Estimated by a model fitted to DFT

| formula | functional | remark | work of separation W_sep [J m-2] |
|---|---|---|---|
| body-centered cubic Nb(110)/orthorhombic RuGa2(001) | surrogate r2SCAN+rVV10 | this method failed a lab check: work of separation | 4.2 |
| Pm-3m PdCu3(110) on Immm LiC(011) | surrogate r2SCAN+rVV10 | this method failed a lab check: work of separation | 2.1 |
| cubic LaZn(111)/ε-Ni3N(0001) | surrogate r2SCAN+rVV10 | - | 3.2 |
| cubic LaPb3(111)/rhombohedral KSmS2(0001) | surrogate r2SCAN+rVV10 | this method failed a lab check: work of separation | 0.3 |
| cubic SnTe(100)/orthorhombic Sc2Se3(001) | surrogate r2SCAN+rVV10 | - | 0.6 |
| Cu3Au-type NbIr3(100)/trigonal HfSe2(0001) | surrogate r2SCAN+rVV10 | this method failed a lab check: work of separation | 1.4 |
| cubic ScPt3(111)/hexagonal Ru(10-11) | surrogate r2SCAN+rVV10 | - | 4.7 |
| hexagonal NiAs(10-10)/cubic CsBr(110) | surrogate r2SCAN+rVV10 | this method failed a lab check: work of separation | 0.3 |
| I4/m Nb5Se4(100) on Fd-3m YNi2(110) | surrogate r2SCAN+rVV10 | - | 1.8 |
| hexagonal Ru(0001)/cubic CsCl(110) | surrogate r2SCAN+rVV10 | this method failed a lab check: work of separation | 0.6 |
| cubic LiZn(100)/monoclinic TiO(20-1) | surrogate r2SCAN+rVV10 | - | 2 |
| F-43m GaSb(111)B on P63/mmc Li3P(10-10) | surrogate r2SCAN+rVV10 | - | 0.8 |
| orthorhombic YGe(010)/cubic LaS(100) | surrogate r2SCAN+rVV10 | - | 1.1 |
| tetragonal Rb2HgO2(001)/cubic RbCl(100) | surrogate r2SCAN+rVV10 | - | 0.2 |
| Pnma Nd2S3(101) on R-3m Sr2NI(10-14) | surrogate r2SCAN+rVV10 | - | 0.9 |
| orthorhombic Ba2ZnBi2(010)/wolframite-type ZnWO4(110) | surrogate r2SCAN+rVV10 | - | 1.1 |